Within an ML model of the study of a defect (r2SCAN, against HSE06's band edges, with one trapped carrier's self-interaction removed), vanadium replacing scandium in AgScCl$_4$ (space group Cmmm, no. 65) (remark: further charges may be stable) is found to have a defect formation energy for a midgap Fermi level, minimized over the allowed atomic chemical potentials of 0.23 eV.
Gallium replacing phosphorus (GaP) in Cd$_2$GeSiP$_4$ (space group I$\bar{4}$, no. 82) (defect formation energy minimized over growth conditions) was studied in ML-r2SCAN with HSE06 band edges (remark: further charges may be stable), where its defect formation energy E^f for a mid-gap Fermi level equals 1.97 eV.